# Predictions of a model fitted to DFT for materials that may not exist (not simulated directly)

[ML-hybrid DFT (HSE06)] CuZn2AlS4 (I-42m), Mg on S's site (remark: further charges may be stable): (0/-1) acceptor level above the valence band = 2.40 eV
[ML-DD-RSH-CAM] Cu2Al2TeSe3 (C2), Te vacancy (remark: further charges may be stable): (0/-1) acceptor level above the valence band = 1.82 eV